Estimates for ideal, clean interfaces

Within estimated r²SCAN+rVV10, β-Mn-type Mo3Al2C (100) covered by hexagonal Pd2Ge (10-10) is found to have a work of separation W_sep of 4 J/m^2.

NaCl-type LiH (100) covered by tetragonal Ba2Nb5O9 (001) was studied in estimated r²SCAN+rVV10 (remark: this method failed a lab check: work of separation), where its work of separation W_sep equals 1.4 J/m^2.

Within estimated r²SCAN+rVV10, trigonal TiS2 (0001) covered by rhombohedral Ga2O3 (10-11) is found to have a work of separation W_sep of 0.4 J/m^2.

Within estimated r²SCAN+rVV10, cubic CaO (100) covered by fcc Pd (100) (remark: this method failed a lab check: work of separation) is found to have a work of separation W_sep of 1.2 J/m^2.

Within estimated r²SCAN+rVV10, cubic PrB6 (111) covered by cubic CoGa (110) is found to have a work of separation W_sep of 2.1 J/m^2.

tetragonal TiGa3 (001) covered by monoclinic Nb2Se (100) was studied in estimated r²SCAN+rVV10, where its work of separation W_sep equals 2.3 J/m^2.

cubic RbAu (110) covered by orthorhombic SnS (100) was studied in estimated r²SCAN+rVV10, where its work of separation W_sep equals 0.6 J/m^2.

NaCl-type LiH (100) covered by face-centered cubic Ni (100) was studied in estimated r²SCAN+rVV10 (remark: this method failed a lab check: work of separation), where its work of separation W_sep equals 1.8 J/m^2.

Within estimated r²SCAN+rVV10, R-3m PtTe(0001) on Pm-3m CuAu3(110) is found to have a work of separation W_sep of 1.3 J/m^2.

Within estimated r²SCAN+rVV10, trigonal SiO2 (01-11) covered by C15 MgCu2 (110) (remark: this method failed a lab check: work of separation) is found to have a work of separation W_sep of 2.1 J/m^2.

rhombohedral LaCuO2 (11-20) covered by rhombohedral RbHoSe2 (10-14) was studied in estimated r²SCAN+rVV10, where its work of separation W_sep equals 0.6 J/m^2.

Within estimated r²SCAN+rVV10, orthorhombic MgSiN2 (010) covered by orthorhombic V2C (110) (remark: this method failed a lab check: work of separation) is found to have a work of separation W_sep of 3 J/m^2.

Within estimated r²SCAN+rVV10, P6/mmm CoSn(0001) on P63/mmc Ti(0001) is found to have a work of separation W_sep of 5.1 J/m^2.

Within estimated r²SCAN+rVV10, P-31m SrSb2O6(10-11) on Pca21 ZrO2(110) is found to have a work of separation W_sep of 2 J/m^2.

Within estimated r²SCAN+rVV10, I41/a ZrGeO4(001) on Fd-3m Y2Ti2O7(110) is found to have a work of separation W_sep of 0.9 J/m^2.

L10 NbIr (100) covered by hexagonal Ti2AlC (0001) was studied in estimated r²SCAN+rVV10, where its work of separation W_sep equals 5.4 J/m^2.

Within estimated r²SCAN+rVV10, orthorhombic ZrGeTe4 (010) covered by cubic LaSn3 (110) (remark: this method failed a lab check: work of separation) is found to have a work of separation W_sep of 0.7 J/m^2.

Fm-3m Be2C(111) on Immm Rb2PtS2(013) was studied in estimated r²SCAN+rVV10, where its work of separation W_sep equals 0.6 J/m^2.

Within estimated r²SCAN+rVV10, I41/amd YVO4(100) on I41/amd TbAsO4(100) is found to have a work of separation W_sep of 1.7 J/m^2.

Within estimated r²SCAN+rVV10, cubic RbCl (100) covered by face-centered cubic Ag (110) (remark: this method failed a lab check: work of separation) is found to have a work of separation W_sep of 0.4 J/m^2.

cubic AlAs (100) covered by tetragonal Ba3TiS5 (001) was studied in estimated r²SCAN+rVV10, where its work of separation W_sep equals 1.6 J/m^2.

Within estimated r²SCAN+rVV10, cubic YbHg (110) covered by AlB2-type YSi2 (11-20) is found to have a work of separation W_sep of 1.7 J/m^2.

Within estimated r²SCAN+rVV10, rhombohedral Y6WO12 (01-12) covered by cubic NbN (100) (remark: this method failed a lab check: work of separation) is found to have a work of separation W_sep of 1.7 J/m^2.

Within estimated r²SCAN+rVV10, P-3m1 ZrTe2(0001) on P-3m1 MgO2H2(0001) (remark: this method failed a lab check: work of separation) is found to have a work of separation W_sep of 0.3 J/m^2.

tetragonal Hf5Te4 (110) covered by α-Th (100) was studied in estimated r²SCAN+rVV10, where its work of separation W_sep equals 1.7 J/m^2.

tetragonal WSi2 (110) covered by 413 MAX phase AlTi4N3 (0001) was studied in estimated r²SCAN+rVV10, where its work of separation W_sep equals 5.2 J/m^2.

rhombohedral SnSb2Te4 (0001) covered by cubic Laves phase YNi2 (111) was studied in estimated r²SCAN+rVV10 (remark: this method failed a lab check: work of separation), where its work of separation W_sep equals 2 J/m^2.

Within estimated r²SCAN+rVV10, P63/mmc Co(10-10) on Cmcm InBr(010) (remark: this method failed a lab check: work of separation) is found to have a work of separation W_sep of 1.1 J/m^2.

Within estimated r²SCAN+rVV10, orthorhombic MoO3 (100) covered by trigonal La2O2Se (0001) is found to have a work of separation W_sep of 0.6 J/m^2.

tetragonal CuAu (110) covered by tetragonal TiH2 (112) was studied in estimated r²SCAN+rVV10, where its work of separation W_sep equals 2.3 J/m^2.

P63/mmc Ti2GaN(10-11) on P63/mmc Hf(10-10) was studied in estimated r²SCAN+rVV10, where its work of separation W_sep equals 3.6 J/m^2.

Within estimated r²SCAN+rVV10, B20 PdGa (100) covered by bcc Nb (100) is found to have a work of separation W_sep of 3.2 J/m^2.